## orthorhombic Zr3Sc (space group #65), neutral V_Sc, Sc-rich
ML-r²SCAN results
defect formation enthalpy ΔHf: 2.3 eV

## tetragonal Fr8VI6 (space group #123), neutral Vac_I, I-rich
ML-r²SCAN+rVV10 results
defect formation enthalpy ΔHf: 3.7 eV

## tetragonal ordered Cd0.2Zn0.8Se (space group #82), neutral V_Se, Se-rich
ML-r²SCAN+rVV10 results
defect formation enthalpy ΔHf: 3.3 eV

## Ta3Mo2Au (space group P4/mmm), neutral Ta vacancy, Ta-rich
ML-r²SCAN results
defect formation enthalpy ΔHf: 2.5 eV

## orthorhombic BaZnSi (space group #62), neutral V_Si, Si-rich
ML-r²SCAN results
defect formation enthalpy ΔHf: 1.6 eV

## tetragonal Ba7CaTi8O24 (space group #107), neutral V_Ti, Ti-rich
ML-r²SCAN results
defect formation enthalpy ΔHf: 13.5 eV

## rhombohedral HgCd3TeSe3 (space group #160), neutral V_Se, Se-rich
ML-r²SCAN+rVV10 results
defect formation enthalpy ΔHf: 2.0 eV

## orthorhombic CuPdTe (space group #62), neutral V_Pd, Pd-rich
ML-r²SCAN results
defect formation enthalpy ΔHf: 0.5 eV

## triclinic RbLiHf8Ta4N18 (space group #2), neutral V_Ta, Ta-rich
ML-r²SCAN results
defect formation enthalpy ΔHf: 9.4 eV

## Ag4(SO4)Se (space group P213), neutral Ag vacancy, Ag-rich
ML-r²SCAN results
defect formation enthalpy ΔHf: 1.0 eV

## rhombohedral La8Tl4CdAs4Pd9Se13 (space group #160), neutral V_Se, Se-rich
ML-r²SCAN results
defect formation enthalpy ΔHf: 3.1 eV

## tetragonal Ra8ZrTi7O24 (space group #107), neutral V_Zr, Zr-rich
ML-r²SCAN results
defect formation enthalpy ΔHf: 14.6 eV

## orthorhombic ZnTe4Mo4Se4 (space group #28), neutral V_Zn, Zn-rich
ML-r²SCAN results
defect formation enthalpy ΔHf: 1.7 eV

## rhombohedral YSbS3 (space group #160), neutral V_Y, Y-rich
ML-r²SCAN+rVV10 results
defect formation enthalpy ΔHf: 8.1 eV

## Ba6PtP (space group C2/m), neutral Ba vacancy, Ba-rich
ML-r²SCAN results
defect formation enthalpy ΔHf: 1.4 eV

## Tb6Sc3AlGa2S18 (space group C2/c), neutral Ga vacancy, Ga-rich
ML-r²SCAN results
defect formation enthalpy ΔHf: 4.5 eV

## Sc3TaIn2Rh3 (space group I-42m), neutral Rh vacancy, Rh-rich
ML-r²SCAN results
defect formation enthalpy ΔHf: 2.6 eV

## orthorhombic BeMnO2 (space group #33), neutral V_Mn, Mn-rich
ML-r²SCAN+U results
defect formation enthalpy ΔHf: 3.8 eV

## hexagonal YZr3N4 (space group #194), neutral V_N, N-rich
ML-r²SCAN results
defect formation enthalpy ΔHf: 3.7 eV

## cubic LaPdSn (space group #216), neutral V_Sn, Sn-rich
ML-r²SCAN results
defect formation enthalpy ΔHf: 2.1 eV

## trigonal BaSr2MgGe2O8 (space group #164), neutral V_Ge, Ge-rich
ML-r²SCAN results
defect formation enthalpy ΔHf: 9.1 eV

## monoclinic Ga2AlCrO6 (space group #14), neutral V_O, O-rich
ML-r²SCAN results
defect formation enthalpy ΔHf: 5.3 eV

## AlHgPb (space group P63mc), neutral Pb vacancy, Pb-rich
ML-r²SCAN results
defect formation enthalpy ΔHf: 0.4 eV

## monoclinic Ti3MnV3O12 (space group #14), neutral Vac_Ti, Ti-rich
ML-r²SCAN results
defect formation enthalpy ΔHf: 6.0 eV